Output of a DFT surrogate for known or invented materials:

Pb in Ru at 650 K
functional: ML-r2SCAN
Gibbs energy of GB segregation: -1.01 eV

Hf(TiN2)2 (P2_1/c, No. 14)
functional: ML-DD-r2SCANH with spin-orbit coupling
predicted band gap: 1.03 eV

Ge3Se2S(0001) surface (P3m1, No. 156)
functional: ML-r2SCAN+rVV10
ionization potential: 4.81 eV

crystalline HfNbN2 on top of a-HfSiO4
functional: ML-r2SCAN
remark: a learned potential made the glass; this method failed a lab check
EWF: 4.84 eV

copper indium selenide CuIn3Se5 (P1, No. 1)
functional: ML-r2SCAN
electron effective mass m*: 0.110 m₀

H5Cu2Zn4 (C2/m)
functional: ML-r2SCAN
plasma frequency: 5.30 eV

Zr9Ga2Co (P-1)
functional: ML-r2SCAN
plasma frequency: 2.20 eV

Cu(100)/ML SnO contact
functional: ML-r2SCAN+rVV10
unrelaxed interfacial cleavage energy: 1.24 J/m²

yttrium aluminum nitride YAlN2 (Pna2_1, No. 33)
functional: ML-r2SCAN
static dielectric constant: 13.0

scandium zinc nitride Sc2Zn2N (P-3m1, No. 164)
functional: ML-r2SCAN
ρ(300 K): 31.1 μΩ cm

β-AlGaO3/β-Al0.5In0.25Ga1.25O3 heterostructure grown on β-AlGaO3(−201)
functional: an ML model of a dielectric-dependent hybrid with spin–orbit coupling
remark: this method failed a lab check
conduction band discontinuity ΔEc (positive if higher in β-Al0.5In0.25Ga1.25O3): -0.66 eV

ZrCo2Ga3 intermetallic (Pmn2_1, No. 31)
functional: ML-r2SCAN
shear modulus μ: 68 GPa

Ge0.11Te0.78Se0.11 glass
functional: ML-r2SCAN+rVV10
remark: a learned potential made the glass
density (d): 5.44 g/cm^3

Li2HgSiTe4 (I-42m, No. 121)
functional: ML-HSE06
predicted band gap: 1.58 eV

LaAlO3(10−14) covered by Y(0001)
functional: ML-r2SCAN+rVV10
remark: this method failed a lab check
work of separation (WoS): 1.92 J/m²

SrSm2O4 (strontium samarium oxide) (Pnma, No. 62), at 300 K
functional: ML-r2SCAN
isotopically pure lattice thermal conductivity: 2.68 W/(m K)

Li2PbS3 (Cmc21), (010) surface
functional: ML-r2SCAN
ionization potential: 6.12 eV

KAgCd2As2Se6 (I222, No. 23)
functional: ML-r2SCAN
bulk elastic modulus: 24.4 GPa

amorphous Sc64Si36 oxynitride with 35% N
functional: ML-r2SCAN
remark: a learned potential made the glass
formation energy per atom: -2.66 eV/atom

ruthenium beryllium silicide RuBeSi (Fdd2, No. 43)
functional: ML-r2SCAN
Tr(κL)/3 of the isotopically pure material at 300 K (BTE, r2SCAN functional): 26.1 W/(m K)

cubic CoGa(111)/tetragonal Si3Ge(110) [diamond structure (100)] interface
functional: ML-r2SCAN+rVV10
remark: this method failed a lab check
work of interfacial separation: 3.99 J/m²

Ba0.5Pb0.5Hf0.5Ti0.5O3/SrZrxHf1−xO3 (x = 0.5) heterostructure grown on PbHfO3(001)
functional: an ML model of a dielectric-dependent hybrid with spin–orbit coupling
remark: this method failed a lab check
valence band discontinuity ΔEv (positive if higher in Ba0.5Pb0.5Hf0.5Ti0.5O3): 0.96 eV

zinc mercury cadmium telluride ZnHg2CdTe4 (I-42m, No. 121), zinc vacancy (VZn), in the growth that favours it most
functional: ML-r2SCAN+rVV10 with HSE06 band edges
remark: further charges may be stable
defect formation energy E^f for a mid-gap Fermi level: 0.86 eV

In0.3125Ga0.6875As0.3125Sb0.6875/InxAl1−xAs (x = 0.8125) heterostructure grown on InAs(001)
functional: ML-HSE06 with spin–orbit coupling
remark: this method failed a lab check
valence band discontinuity ΔEv (positive if higher in In0.3125Ga0.6875As0.3125Sb0.6875): 0.55 eV